Learned estimates of DFT results for possibly hypothetical materials:

When the C<sub>14</sub>H<sub>20</sub>N<sub>2</sub>NaO<sub>2</sub>P (201) surface (Cc, monoclinic) is calculated with ML-DFT-r2SCAN, the E<sub>vac</sub> − E<sub>VBM</sub> is 4.93 eV.
When the (013) surface of CuAsSe (Pnma) is calculated with ML-DFT-r2SCAN, the workfunction is 5.06 eV.
We ran ML-DFT-r2SCAN on Sr2WO5 (R-3c) (remark: without LO-TO splitting) and found that its highest optical phonon frequency at Γ is 871 cm-1.
When R3m Sb2TeSe2(0001) on C2/c Y2SiO5(10-1) is calculated with ML-r2SCAN+rVV10 with HSE06 band edges, the valence band step from Y<sub>2</sub>SiO<sub>5</sub> to Sb<sub>2</sub>TeSe<sub>2</sub> is 2.75 eV.
When Yb7MgInNi3 (P21/m) is calculated with ML-PBEsol+SOC, the electrical resistivity at 300 K is 57 micro-ohm cm.
When C8 Ge3 Si7 (P2<sub>1</sub>/m, monoclinic) is calculated with ML-DFT-r2SCAN, the static dielectric constant ε<sub>0</sub> is 11.4.
When Cr1 Gd2 Mg1 O6 (P2<sub>1</sub>/c, monoclinic) is calculated with ML-DFT-HSE06, the estimated band gap E<sub>g</sub> is 2.46 eV.
When the (001) surface of Ag16Ni7ZnPd8O32 (I-4) is calculated with ML-DFT-r2SCAN, the surface energy σ is 1.07 J m⁻².
When In1 Ra2 S5 Y1 (Cmc2<sub>1</sub>, orthorhombic) is calculated with ML-r2SCAN+rVV10, the effective mass of electrons is 0.34 m_e.
We ran ML-r2SCAN+rVV10 on Cl3 Mg1 Na1 (P2/c, monoclinic) and found that its estimated band gap E<sub>g</sub> is 6.04 eV.
When γ-AgI (110) with an orthorhombic Ge<sub>2</sub>ON<sub>2</sub> (110) overlayer is calculated with ML-r2SCAN+rVV10 (remark: this method failed a lab check), the work of separation is 0.53 J m⁻².
When tetragonal TaO<sub>2</sub> (100)/perovskite CaSnO<sub>3</sub> (001), fit 3 is calculated with ML-r2SCAN+rVV10 with HSE06 band edges (remark: this method failed a lab check), the electron Schottky barrier is 0.16 eV.